Task: estimate the ML model of the study of a defect (r²SCAN, against HSE06's band edges) result for the point defect Beᵢ in YScAl₂O₆ [Pmn2₁] (remark: further charges may be stable).
Answer: defect's formation energy in mid-gap, under the growth that favours it 0.96 eV

Task: estimate the ML-r²SCAN+rVV10 with HSE06 band edges result for the point defect Sn_S in BaS₂ [C2/c] (growth conditions most conducive to defect formation) (remark: further charges may be stable).
Answer: formation energy with Fermi level in mid gap 3.46 eV

Task: estimate the ML model of the study of a defect (r²SCAN, against HSE06's band edges) result for the point defect Sb_Se in La₁₀O₁₀TeSe₄ [P3̄m1] (remark: further charges may be stable).
Answer: defect's formation energy in mid-gap, under the growth that favours it 0.33 eV

Task: estimate the ML-r²SCAN with HSE06 band edges result for the point defect Srᵢ in SrB₄S₇ [Pmn2₁] (growth conditions most conducive to defect formation) (remark: further charges may be stable).
Answer: formation energy with Fermi level in mid gap 6.04 eV

Q: What does ML-r²SCAN+rVV10 with HSE06 band edges give for the point defect O_Se in Ag₂SnSe₂O [Cmc2₁] (growth conditions most conducive to defect formation) (remark: further charges may be stable)?
A: The formation energy with Fermi level in mid gap is 0.75 eV.

Q: What does ML-r²SCAN+rVV10 with HSE06 band edges give for Ta on Mo's site in In2MoO4(TeO3)2 [P21/c] (in the growth that favours it most) (remark: further charges may be stable)?
A: The formation energy with Fermi level in mid gap is 1.29 eV.

Q: What does ML-r²SCAN+rVV10 with HSE06 band edges give for the point defect In_S in SrAg₂SnSeS₃ [P1] (growth conditions most conducive to defect formation) (remark: further charges may be stable)?
A: The formation energy with Fermi level in mid gap is 2.59 eV.

Q: What does ML-r²SCAN with HSE06 band edges give for the point defect V_F in BaYF₅ [C2/c] (growth conditions most conducive to defect formation) (remark: further charges may be stable)?
A: The formation energy with Fermi level in mid gap is -1.97 eV.